Machine-learning estimates, not calculations

[ML-estimated r2SCAN+rVV10] P6/mmm NbB2(11-20)/P6_3/mmc Ru(10-11) stack: work of separation (WoS) = 4.96 J/m2
[ML-estimated r2SCAN+rVV10] F-43m GaAs(110)/R-3m KLaTe2(11-20) stack: work of separation (WoS) = 0.46 J/m2
[ML-estimated r2SCAN+rVV10] Pm-3m Pd3Sn(111)/P4/mmm TiAl(101) stack: work of separation (WoS) = 3.86 J/m2
[ML-estimated r2SCAN+rVV10] Pm-3m VTc(111)/R-3m PdCoO2(0001) stack: work of separation (WoS) = 5.33 J/m2